Machine-learning estimates, not calculations

[surrogate HSE06] ferroelectric orthorhombic hafnium oxide, vacancy–lanthanum defect pair (Va_Hf–La_Hf) (remark: shallow levels aren't counted): (2-/3-) charge transition level above the VBM = 1.99 eV
[ML-HSE06] 4H-silicon carbide, sulfur–bismuth defect pair (S_C–Bi_C) (remark: shallow levels aren't counted): (3+/+) charge transition level above the VBM = 1.82 eV
[ML-HSE06] α-alumina (R-3c, no. 167), zinc–tungsten defect pair (Zn_Al–W_Al) (remark: shallow levels aren't counted): (2-/3-) charge transition level above the VBM = 7.71 eV